Approximate values: calculated results with some random noise added.

At the approximate r2SCAN level, the migration barrier (in all three dimensions) for Hf migration by the vacancy mechanism in Y2O3 (Ia-3, bixbyite, on Y's site, paired with a vacancy of Y, charge -2) is 3.7 eV.
Applied to argon hopping between interstitial positions in zinc-blende InP (F-43m, net charge 0), approximate r2SCAN gives the migration barrier (in all three dimensions) as 0.89 eV.
Here the migration barrier (within the (0 0 1) plane) for Li migration by the interstitial mechanism in BeO (P63mc, wurtzite, charge +1) is given by approximate r2SCAN as about 1.71 eV.
When diffusion of the Be_Y-V_Y complex in bixbyite Y2O3 (Ia-3, net charge -4) (remark: The guest and the vacancy have formal charges of one sign, so they may repel, and be kept together only by the definition) is treated with approximate HSE06, the migration barrier (in all three dimensions) is about 2.6 eV.
